Machine-learning estimates for materials that may not exist

Sc2Pd5Au [#55] was studied in ML-DFT (r2SCAN), where its G-modulus equals 69 GPa.
Within ML-DFT (r2SCAN), ScTa3C3 [R-3] is found to have a G-modulus of 147 GPa.